A fitted model's guesses for possibly hypothetical materials.

ML-r²SCAN predicts that the (411) surface of Cr₇Ge (space group Im3̄m) has a WF of 3.99 eV.

ML-r²SCAN gives Cr₄B (space group P4/mcc) a shear modulus of 153 GPa.

ML-r²SCAN+rVV10 with HSE06 band edges predicts that cubic SrZrO₃ (100) with a BaAl₂O₄ (0001) overlayer, fit 3 has a valence band step from SrZrO₃ to BaAl₂O₄ of -0.82 eV.

ML-HSE06 gives Sr2SnO4 (space group Cmce) a clamped-ion dielectric permittivity ε(∞) of 3.50.

ML-r²SCAN+rVV10 gives Nb₂O₃F₃ (space group C2/c) an estimated E_g of 0.00 eV.

ML-r²SCAN+U gives Ni2O3 (space group P-1) an effective mass of holes of 2.48 mₑ.

ML-r²SCAN+rVV10 gives Li₈SiO₆ (space group P6₃cm) a formation energy from the elements of -2.37 eV per atom.

ML-r²SCAN+U gives CuNiGaBr₆ (space group P3̄1c) an estimated E_g of 1.35 eV.

ML-HSE06 predicts that Sr₄BeCoBi₂Rh₃O₁₆ (space group P4₁22) has an estimated E_g of 0.41 eV.

ML-r²SCAN+rVV10 predicts that amorphous Ta31B39H30 at 2.372 g/cm³ (remark: a learned potential made the glass) has a Young modulus of 281 GPa.

ML-r²SCAN predicts that Mn₂AlZr₃ (space group Pm) has a shear modulus of 56 GPa.

ML-r²SCAN+rVV10 gives glassy germanium-antimony-tellurium-selenium (27 at.% Ge, 10 at.% Sb, 29 at.% Te and 34 at.% Se) (remark: a learned potential made the glass) a formation energy relative to the pure elements of -0.08 eV per atom.

an ML model of the study of a defect (r²SCAN+rVV10, against HSE06's band edges, with one trapped carrier's self-interaction removed) predicts that Cl on O's site in HfSnO3 (space group P21/c) (remark: further charges may be stable) has a defect formation energy E_f (E_F at midgap, most favorable chemical potentials) of 1.57 eV.

ML-r²SCAN predicts that the (112̄0) surface of V₂Cd₂C (space group P3̄m1) has a DFT-r2SCAN OH adsorption energy of -2.00 eV.

ML-HSE06 gives the (101̄7) surface of TlBiHfTiO₆ (space group R3m) (from the bulk band edges) a valence band maximum below the vacuum level of 6.07 eV.

ML-r²SCAN+rVV10 gives glassy tin-silver-tellurium (45 at.% Sn, 19 at.% Ag and 36 at.% Te) (remark: a learned potential made the glass) a formation energy relative to the pure elements of 0.00 eV per atom.

ML-r²SCAN gives largely disordered CrMg on Al₂O₃, interfacial oxygen 2 nm⁻² (remark: a learned potential made the glass; this method failed a lab check) an effective workfunction Φ_eff of 3.28 eV.

ML-r²SCAN predicts that Ti₄Tl₃B₆ (space group P6̄m2) has a shear modulus of 81 GPa.

ML-r²SCAN+rVV10 with HSE06 band edges gives RbLuO₂ (0001) with a LaOCl (001) overlayer a valence band step from RbLuO₂ to LaOCl of -4.49 eV.

ML-r²SCAN gives the (0001) surface of Li2S (space group P-3) a valence band maximum below the vacuum level of 4.62 eV.

ML-PBEsol gives BaMg₂Pd (space group Cmcm) an estimated E_g of 0.00 eV.

ML-r²SCAN predicts that LaLuTeO₆ (space group P1̄) has an electron band mass of 0.71 mₑ.

ML-r²SCAN predicts that a dilute solid solution of silver in fcc Cu has a solution energy relative to the elemental solute of 0.61 eV.

ML-r²SCAN gives NbIr in contact with AlGaN₂ (0001̄) a specific interfacial energy of 0.94 J/m².